TiTa [Fd$\bar{3}$m] | ML-r2SCAN | vibrational Helmholtz free energy at 50 K 26.1 meV atom⁻¹